Estimates from a network trained on simulations for materials that may not exist:

- β-Al1.5Ga0.5O3/β-Al0.75Ga1.25O3 on β-Ga2O3(001): an ML model of a dielectric-dependent hybrid + SOC (remark: this method failed a lab check) ΔE_v (first layer relative to the second layer) -0.22 eV
- SrHfO3/KNb0.5Ta0.5O3 heterostructure on Ba0.5Sr0.5HfO3(001): an ML model of a dielectric-dependent hybrid + SOC (remark: this method failed a lab check) ΔE_v (first layer relative to the second layer) -0.66 eV
- β-Al0.25In0.5Ga1.25O3/β-Al1.25In0.25Ga0.5O3 heterostructure on β-Al0.5Ga1.5O3(001): an ML model of a dielectric-dependent hybrid + SOC (remark: this method failed a lab check) ΔE_v (first layer relative to the second layer) 0.45 eV
- β-In0.25Al0.75GaO3/β-Ga0.75Al1.25O3 heterostructure on β-Ga2O3(−201): an ML model of a dielectric-dependent hybrid + SOC (remark: this method failed a lab check) ΔE_v (first layer relative to the second layer) 0.34 eV
- KNbO3/Y0.5Bi0.5ScO3 on KTa0.25Nb0.75O3(001): an ML model of a dielectric-dependent hybrid + SOC (remark: this method failed a lab check) ΔE_v (first layer relative to the second layer) -0.76 eV
- PbSn0.25Hf0.75O3/SrHfO3 heterostructure on PbHfO3(001): an ML model of a dielectric-dependent hybrid + SOC (remark: this method failed a lab check) ΔE_v (first layer relative to the second layer) 1.13 eV
- SrTi0.5Sn0.5O3/CaGe0.25Ti0.75O3 heterostructure on Sr0.5Pb0.5SnO3(001): an ML model of a dielectric-dependent hybrid + SOC (remark: this method failed a lab check) ΔE_v (first layer relative to the second layer) -0.38 eV
- Ba0.5Pb0.5Hf0.75Sn0.25O3/BaZr0.25Ti0.75O3 on SrZr0.75Hf0.25O3(001): an ML model of a dielectric-dependent hybrid + SOC (remark: this method failed a lab check) ΔE_v (first layer relative to the second layer) 0.14 eV
- β-Ga0.5Al1.5O3/β-Ga2O3 heterostructure on β-Al0.75In0.25GaO3(001): an ML model of a dielectric-dependent hybrid + SOC (remark: this method failed a lab check) ΔE_v (first layer relative to the second layer) -0.26 eV
- Ag0.5K0.5NbO3/KNb0.5Ta0.5O3 heterostructure on KNbO3(001): an ML model of a dielectric-dependent hybrid + SOC (remark: this method failed a lab check) ΔE_v (first layer relative to the second layer) 0.37 eV
- KNb0.25Ta0.75O3/BiYO3 heterostructure on GdScO3(001): an ML model of a dielectric-dependent hybrid + SOC (remark: this method failed a lab check) ΔE_v (first layer relative to the second layer) -1.17 eV
- BiSc0.25Al0.75O3/Na0.5Ag0.5Nb0.25Sb0.75O3 heterostructure on KTaO3(001): an ML model of a dielectric-dependent hybrid + SOC (remark: this method failed a lab check) ΔE_v (first layer relative to the second layer) 0.26 eV
- PbTiO3/PbSnO3 heterostructure on CaZr0.5Hf0.5O3(001): an ML model of a dielectric-dependent hybrid + SOC (remark: this method failed a lab check) ΔE_v (first layer relative to the second layer) 0.57 eV
- NaTaO3/SrSnO3 heterostructure on BiScO3(001): an ML model of a dielectric-dependent hybrid + SOC (remark: this method failed a lab check) ΔE_v (first layer relative to the second layer) 0.55 eV
- SrHfO3/Ba0.5Pb0.5Hf0.75Ti0.25O3 heterostructure on PrScO3(001): an ML model of a dielectric-dependent hybrid + SOC (remark: this method failed a lab check) ΔE_v (first layer relative to the second layer) -1.04 eV
- β-Al0.75In0.5Ga0.75O3/β-Ga1.75Al0.25O3 heterostructure on β-Al1.25In0.25Ga0.5O3(−201): an ML model of a dielectric-dependent hybrid + SOC (remark: this method failed a lab check) ΔE_v (first layer relative to the second layer) 0.36 eV
- KTaO3/PbZrO3 on AgTaO3(001): an ML model of a dielectric-dependent hybrid + SOC (remark: this method failed a lab check) ΔE_v (first layer relative to the second layer) -1.09 eV
- SrZrO3/KSb0.5Nb0.5O3 heterostructure on KTaO3(001): an ML model of a dielectric-dependent hybrid + SOC (remark: this method failed a lab check) ΔE_v (first layer relative to the second layer) -0.01 eV
- β-In1.75Al0.25O3/β-AlGaO3 heterostructure on β-Ga2O3(−201): an ML model of a dielectric-dependent hybrid + SOC (remark: this method failed a lab check) ΔE_v (first layer relative to the second layer) 0.83 eV
- β-AlScO3/β-Ga2O3 heterostructure on β-AlIn0.25Ga0.75O3(−201): an ML model of a dielectric-dependent hybrid + SOC (remark: this method failed a lab check) ΔE_v (first layer relative to the second layer) -0.15 eV
- KTa0.5Sb0.5O3/SrSnO3 on SrTiO3(001): an ML model of a dielectric-dependent hybrid + SOC (remark: this method failed a lab check) ΔE_v (first layer relative to the second layer) -0.01 eV
- β-Al1.5Sc0.25Ga0.25O3/β-Ga0.75Al1.25O3 heterostructure on β-Al1.25Ga0.75O3(010): an ML model of a dielectric-dependent hybrid + SOC (remark: this method failed a lab check) ΔE_v (first layer relative to the second layer) -0.06 eV
- Pb0.5Sr0.5HfO3/K0.5Na0.5Ta0.75Nb0.25O3 heterostructure on SrTiO3(001): an ML model of a dielectric-dependent hybrid + SOC (remark: this method failed a lab check) ΔE_v (first layer relative to the second layer) 1.14 eV
- β-Al0.75In0.25GaO3/β-Al1.5Ga0.5O3 on β-Al1.25In0.5Ga0.25O3(−201): an ML model of a dielectric-dependent hybrid + SOC (remark: this method failed a lab check) ΔE_v (first layer relative to the second layer) 0.40 eV